the (10-1) N2Ta13 surface (P-1) was studied in ML-r2SCAN, where its surface energy equals 2.80 J/m².
Si24H28N2 (P-1) was studied in ML-r²SCAN+rVV10, where its mean electron mass equals 1.21 electron masses.
Within ML-r2SCAN, the (21-30) surface of LiNbCrB6 (P63/mmc) is found to have a work function of 4.33 eV.
Migration of the Sn interstitial in HfSnZr (P-62m) (path: the easiest) was studied in ML-r²SCAN on a learned potential's paths, where its migration barrier equals 0.98 eV.